The following values are all machine-learning estimates of the named functional's results, rather than calculations or measurements. Some random noise has been added.

The value we adopt for the ML-estimated HSE binding energy (positive if they attract) (between neutral defects) of an antimony–strontium defect pair (Sb_Zr–Sr_Zr) in monoclinic zirconia (P2_1/c) is 4.2 eV.
For the binding energy E$_{b}$ (isolated defects minus complex) for neutral defects for $\mathrm{Cu_{i}}$-$\mathrm{W_{i}}$ in cubic CaF$_{2}$, the ML-estimated HSE value is -0.8 eV.
With ML-estimated HSE, the association energy (energy cost of separating the pair) for neutral pair from neutral constituents for Mg on Zn's site next to interstitial S in wurtzite ZnO (P63mc) is 0.9 eV.
Our ML-estimated HSE estimate of the binding energy (positive if they attract) (between neutral defects) for As on O's site next to Pd on La's site in hexagonal La2O3 (P-3m1) is about 1.8 eV.
Based on ML-estimated HSE, the E_b (neutral defects, isolated defects minus complex) for a Be atom occupying a Zn lattice site adjacent to a Sb atom occupying a Se lattice site in Se1 Zn1 is estimated at 0.6 eV.
The short answer is that the ML-estimated HSE E_bind (energy cost of separating the pair) for neutral defects for a pair made of a Br-on-N substitution and a Br-on-N substitution in wurtzite gallium nitride (#186) is -0.5 eV.
We consider Ta_Si-B_Si in 3C-SiC, for which the ML-estimated HSE E_bind (> 0 is attractive) for neutral pair from neutral constituents is 2.4 eV.
This section concerns the yttrium-arsenic pair (YAl–AsO) in rhombohedral perovskite lanthanum aluminate, whose binding energy (positive if they attract) (between neutral defects) in ML-estimated HSE is -0.6 eV.
For a vacancy–antimony defect pair (V_O–Sb_Zr) in zircon-type ZrSiO₄, ML-estimated HSE gives the binding energy of the complex (positive means attraction) for neutral pair from neutral constituents as 2.0 eV.
If ML-estimated HSE is used for a vacancy of O next to interstitial Cu in cubic Y2O3 (Ia-3), the resulting pair binding energy (positive means attraction) for neutral defects is 2.58 eV.
Density functional theory with ML-estimated HSE puts the binding energy (positive if they attract) (between neutral defects) for a nearest-neighbor S_O–Te_O pair in α-tin monoxide (P4/nmm, No. 129) at -0.2 eV.
When Nb in an interstitial position complexed with Zn-site P in ZnSe is treated with ML-estimated HSE, the binding energy Eb (neutral pair from neutral constituents, positive if bound) is 3.3 eV.
Turning to an adsorbed Ni atom and an added vanadium atom on top of the layer in adjacent positions in the single-layer WSe₂ lattice, the ML-estimated HSE binding energy (neutral pair relative to its separate neutral parts, positive if bound) amounts to about 0.6 eV.
Note that the ML-estimated HSE binding energy E_b (positive means attraction) for neutral defects for Mo on Ti's site next to interstitial B in rutile TiO2 (P42/mnm) is 1.8 eV.
Estimated binding energy Eb for neutral pair from neutral constituents (positive means attraction) for a substitutional barium impurity at the hafnium site complexed with a substitutional selenium impurity at the oxygen site in hafnon (HfSiO4) (ML-estimated HSE): 1.4 eV.
In this work, the binding energy (energy released when two neutral defects form a neutral pair) for the nearest-neighbour pair of P substituting for Se and a single O adatom in single-layer MoSe₂ at the ML-estimated HSE level is 2.29 eV.
